Surrogate-model predictions for known or invented materials (not calculations).

Formula	Method	Remark	VBM of CaSnO3 relative to Ca0.5Pb0.5SnO3 [eV]
CaSnO3/Ca0.5Pb0.5SnO3 on PrScSe3(001)	an ML model of a dielectric-dependent hybrid with spin–orbit coupling	this method failed a lab check	-1.5